Crystal	Method	Remark	Dens. [g/cc]
amorphous HfSiO$_x$N$_y$ (Hf:Si = 80:20, O:N = 95:5)	ML-r2SCAN+rVV10	a learned potential made the glass	8.12
amorphous Te$_{0.72}$Sn$_{0.21}$In$_{0.07}$O$_{1.965}$	ML-r2SCAN+rVV10	a learned potential made the glass	5.73
amorphous B82Al14Zr4 oxynitride with 38% N	ML-r2SCAN+rVV10	a learned potential made the glass	2.31
amorphous Hf67Y23Mg10 oxide	ML-r2SCAN+rVV10	a learned potential made the glass	8.10
amorphous As$_{17}$Ge$_9$Se$_{74}$	ML-r2SCAN+rVV10	a learned potential made the glass	4.27
amorphous As$_5$Ga$_{21}$Ge$_{29}$Te$_{45}$	ML-r2SCAN+rVV10	a learned potential made the glass	5.37
amorphous AlBSiO$_x$N$_y$ (Al:B:Si = 45:36:19, O:N = 79:21)	ML-r2SCAN+rVV10	a learned potential made the glass	2.60
amorphous Ti$_{0.64}$La$_{0.36}$O$_{1.82}$	ML-r2SCAN+rVV10	a learned potential made the glass	4.95